Estimated by a model fitted to DFT

We ran ML-estimated r2SCAN+rVV10 on V(110) (Im-3m) on BaCu2Se2(001) (Pnma) (remark: this method failed a lab check: work of separation) and found that its W_sep is 3.26 J m⁻².
When ThN(100) (Fm-3m) on FeF2(110) (P4_2/mnm) is calculated with ML-estimated r2SCAN+rVV10 (remark: this method failed a lab check: work of separation), the W_sep is 2.27 J m⁻².
When Fdd2 Ba3P4(110) on Fm-3m PbS(110) is calculated with ML-estimated r2SCAN+rVV10, the W_sep is 0.85 J m⁻².
When GaSe(0001) (P6_3/mmc) on KBr(100) (Fm-3m) is calculated with ML-estimated r2SCAN+rVV10, the W_sep is 0.2 J m⁻².
We ran ML-estimated r2SCAN+rVV10 on Au(111) (Fm-3m) on ZnP2(001) (P4_32_12) (remark: this method failed a lab check: work of separation) and found that its W_sep is 1.25 J m⁻².
We ran ML-estimated r2SCAN+rVV10 on LaSb5O12(10-14) (R-3m) on ZrO2(100) (P4_2/nmc) and found that its W_sep is 1.46 J m⁻².
We ran ML-estimated r2SCAN+rVV10 on TaRu(110) (P4/mmm) on Cu3Al(021) (Pmmn) and found that its W_sep is 4.03 J m⁻².
We ran ML-estimated r2SCAN+rVV10 on LaNi2(111) (Fd-3m) on W(110) (Im-3m) and found that its W_sep is 3.2 J m⁻².
We ran ML-estimated r2SCAN+rVV10 on Fm-3m Cu(100) on R-3 ZnPtF6(01-12) (remark: this method failed a lab check: work of separation) and found that its W_sep is 1.17 J m⁻².
When Ir3Si(110) (I4/mcm) on LaMg(110) (Pm-3m) is calculated with ML-estimated r2SCAN+rVV10, the W_sep is 4.22 J m⁻².
When P4/mbm Hf3Si2(100) on Fm-3m Pt(111) is calculated with ML-estimated r2SCAN+rVV10, the W_sep is 5.59 J m⁻².
We ran ML-estimated r2SCAN+rVV10 on Ir4Si5(001) (P2_1/m) on FeP2(101) (Pnnm) (remark: this method failed a lab check: work of separation) and found that its W_sep is 2.93 J m⁻².
When LaGa2(0001) (P6/mmm) on VP(10-10) (P6_3/mmc) is calculated with ML-estimated r2SCAN+rVV10, the W_sep is 2.26 J m⁻².
When YAg(100) (Pm-3m) on La(0001) (P6_3/mmc) is calculated with ML-estimated r2SCAN+rVV10, the W_sep is 2.03 J m⁻².
We ran ML-estimated r2SCAN+rVV10 on Pt2Te3(0001) (R-3m) on Zn(0001) (P6_3/mmc) and found that its W_sep is 0.61 J m⁻².
We ran ML-estimated r2SCAN+rVV10 on Ti5Si3(10-10) (P6_3/mcm) on BaWO4(101) (I4_1/a) (remark: this method failed a lab check: work of separation) and found that its W_sep is 1.06 J m⁻².
When PbS(111) (Fm-3m) on Ar(111) (Fm-3m) is calculated with ML-estimated r2SCAN+rVV10, the W_sep is 0.13 J m⁻².
When TiSi2(010) (Fddd) on BaGeO3(001) (P2_12_12_1) is calculated with ML-estimated r2SCAN+rVV10 (remark: this method failed a lab check: work of separation), the W_sep is 0.93 J m⁻².
We ran ML-estimated r2SCAN+rVV10 on TiSe2(0001) (P-3m1) on SrSn(001) (Cmcm) and found that its W_sep is 0.85 J m⁻².
We ran ML-estimated r2SCAN+rVV10 on SrSi6N8(100) (Imm2) on CaO(100) (Fm-3m) and found that its W_sep is 1.5 J m⁻².
When Ni(111) (Fm-3m) on Hf3Al3C5(0001) (P6_3/mmc) is calculated with ML-estimated r2SCAN+rVV10, the W_sep is 3.98 J m⁻².
When WO3(001) (P4/nmm) on Cu3NbS4(100) (P-43m) is calculated with ML-estimated r2SCAN+rVV10, the W_sep is 0.5 J m⁻².
When Na(110)/OsB2(210) is calculated with ML-estimated r2SCAN+rVV10 (remark: this method has passed no lab check, and failed one on pairs that react), the W_sep is 1.77 J m⁻².
We ran ML-estimated r2SCAN+rVV10 on Cr2AlC(10-10) (P6_3/mmc) on KZnF3(110) (Pm-3m) (remark: this method failed a lab check: work of separation) and found that its W_sep is 0.49 J m⁻².